* amorphous Zn76Ge13Si7Ga4 oxide: ML-r2SCAN+rVV10 (remark: a learned potential made the glass) Young's modulus 86 GPa